Estimates for ideal, clean interfaces

crystal  functional  remark  work of separation [J/m²]
Na2O(110) [Fm-3m]/CuGaS2(110) [I-42d]  surrogate r2SCAN+rVV10  -  1.49
Hf2Ge(211) [I4/mcm]/Pb(111) [Fm-3m]  surrogate r2SCAN+rVV10  -  1.86
Li(110)/Mo2C(110)  surrogate r2SCAN+rVV10  this method has passed no lab check, and failed one on pairs that react  2.45
Al2O3(100) [C2/m]/FeSe2(101) [Pnnm]  surrogate r2SCAN+rVV10  -  0.39
Ir2P(110) [Fm-3m]/MoTe2(001) [P21/m]  surrogate r2SCAN+rVV10  -  1.24
Os(0001) [P63/mmc]/NaBiO3(0001) [R-3]  surrogate r2SCAN+rVV10  this method failed a lab check: work of separation  3.65
Fm-3m ScSb(100) on Cmcm ScGe(001)  surrogate r2SCAN+rVV10  -  1.16
PtTe2(0001) [P-3m1]/Ru2Si(001) [Pnma]  surrogate r2SCAN+rVV10  -  1.58
TaN(100) [Fm-3m]/TiB2(0001) [P6/mmm]  surrogate r2SCAN+rVV10  -  4.47
NbGe2(0001) [P6222]/W(110) [Im-3m]  surrogate r2SCAN+rVV10  -  4.47
VH2(111) [Fm-3m]/SrCaGe(100) [Pnma]  surrogate r2SCAN+rVV10  this method failed a lab check: work of separation  0.86
Im-3m Mo(100) on P63/mmc Sr(0001)  surrogate r2SCAN+rVV10  -  1.72
Mo3B2(110) [P4/mbm]/IrSi(101) [Pnma]  surrogate r2SCAN+rVV10  -  4.82
Bi(0001)/Ti-terminated Ti2SC(0001)  surrogate r2SCAN+rVV10  this method has passed no lab check, and failed one on pairs that react  1.87
YPo(100) [Fm-3m]/W(110) [Im-3m]  surrogate r2SCAN+rVV10  -  1.97
P63/mcm Ti5Si3(10-10) on Pm-3m Ti3InN(110)  surrogate r2SCAN+rVV10  -  4.57
BaSi2O5(100) [Pnma]/KErTe2(0001) [R-3m]  surrogate r2SCAN+rVV10  -  1.04
BeO(10-10) [P63mc]/InBr(010) [Cmcm]  surrogate r2SCAN+rVV10  -  0.42
P4/mbm Mo3B2(201) on Fm-3m ThP(100)  surrogate r2SCAN+rVV10  -  2.44
AlSb(100) [F-43m]/ThSe2(100) [Pnma]  surrogate r2SCAN+rVV10  -  1.13
V3Sb(100) [Pm-3n]/PaAs2(001) [P4/nmm]  surrogate r2SCAN+rVV10  -  2.38
R-3m Sb(01-15) on P4/mmm TaRu(101)  surrogate r2SCAN+rVV10  -  2.29
ZnO2H2(001) [P212121]/BaBr2(100) [Pnma]  surrogate r2SCAN+rVV10  -  0.88
P63/mmc AuSn(10-10) on Fm-3m Rb2TeCl6(110)  surrogate r2SCAN+rVV10  this method failed a lab check: work of separation  0.29